Estimates for ideal, clean interfaces

R-3m Ba3V2O8(0001) on Fm-3m Na2Se(111) / ML-r²SCAN+rVV10 / ideal work of separation 0.58 J/m^2